Crystal; Space group; Functional; Result
TiSb8H8SeO5; P21/c; ML-r²SCAN+rVV10; effective mass of a hole (m*h) 0.84 m0
Zr3Te; C2/m; ML-DFT (r2SCAN); K0 94 GPa